Estimated by a model fitted to DFT

film of P6_3/mmc Be(10-10) on Fm-3m LaSe(100) / estimated r2SCAN+rVV10 / work of interfacial separation 1.62 J/m²
film of I4/mmm Ca4Sb2O(001) on Fm-3m SrO(100) / estimated r2SCAN+rVV10 / work of interfacial separation 0.55 J/m²
film of Pm-3n V3Sb(100) on Pmmn TaNi3(010) / estimated r2SCAN+rVV10 / work of interfacial separation 4.5 J/m²
film of Fm-3m Ni(100) on Cmcm TiSi2(001) / estimated r2SCAN+rVV10 / work of interfacial separation 4.52 J/m²
film of R-3m HgIn(01-12) on I4/mmm Gd2BiO2(101) / estimated r2SCAN+rVV10 / work of interfacial separation 0.8 J/m²
film of Pm-3m NbO(100) on I4/mcm V5Si3(100) / estimated r2SCAN+rVV10 / work of interfacial separation 4.05 J/m²
film of P6_3/mmc Hf2S(0001) on Pm-3m TiRu(111) / estimated r2SCAN+rVV10 / work of interfacial separation 4.77 J/m²
film of I4_1/a BaWO4(101) on I4/mmm BaO2(110) / estimated r2SCAN+rVV10 / work of interfacial separation 0.55 J/m²